Estimated by a model fitted to DFT

Cu3VSe4(110) covered by ZrTe(10-10) by ML-predicted r²SCAN+rVV10 (remark: this method failed a lab check: work of separation) → work of separation 0.56 J m-2
Tm(0001) covered by TiW(100) [bcc (100)] by ML-predicted r²SCAN+rVV10 → work of separation 3.19 J m-2
Sr2NI(0001) covered by Ag2BaSnSe4(010) by ML-predicted r²SCAN+rVV10 → work of separation 0.64 J m-2
TmMg(100) covered by Y2C(0001) by ML-predicted r²SCAN+rVV10 → work of separation 1.99 J m-2
HfMo2(111) covered by TiH2(101) by ML-predicted r²SCAN+rVV10 → work of separation 4.22 J m-2
Cu3TaS4(100) covered by SrO(100) by ML-predicted r²SCAN+rVV10 → work of separation 0.96 J m-2
R32 Ni3Se2(10-11) on C2/m BiSe2(100) by ML-predicted r²SCAN+rVV10 (remark: this method failed a lab check: work of separation) → work of separation 0.98 J m-2